ML-r²SCAN gives BaTi<sub>4</sub>N<sub>4</sub> [No. 111] a bulk modulus of 143 GPa.

an ML model of a dielectric-dependent hybrid with spin–orbit coupling gives β-(Al<sub>0.375</sub>Ga<sub>0.625</sub>)<sub>2</sub>O<sub>3</sub>/β-(Y<sub>0.25</sub>Ga<sub>0.75</sub>)<sub>2</sub>O<sub>3</sub> on β-Ga<sub>2</sub>O<sub>3</sub>(−201) (remark: this method failed a lab check) an electron barrier from β-Al<sub>0.75</sub>Ga<sub>1.25</sub>O<sub>3</sub> into β-Y<sub>0.5</sub>Ga<sub>1.5</sub>O<sub>3</sub> of -0.11 eV.